Values estimated by a neural network for known or invented materials (not first-principles results).

[ML-HSE06] GaN2As (#31): estimated bandgap energy = 1.1 eV
[ML-G0W0 with spin-orbit coupling] GeAsS (Pnna): estimated bandgap energy = 2.8 eV
[ML-HSE06] RaAcFe2O5 (Pmn21): estimated bandgap energy = 1.9 eV
[ML-HSE06] Sr6Cu2Ge2SBr4O12 (#62): estimated bandgap energy = 3.7 eV